TbAs(100) on a BiInO3(100) substrate was studied in ML-r²SCAN+rVV10 (remark: this method failed a lab check), where its W_sep equals 1.3 J/m².
Within an ML model of the study of a defect (r²SCAN+rVV10, against HSE06's band edges), Mg on Cu's site in Cu2InAlTe4 (I-4) (remark: further charges may be stable) is found to have an E_form (mid-gap Fermi level, growth conditions favoring the defect) of 0.7 eV.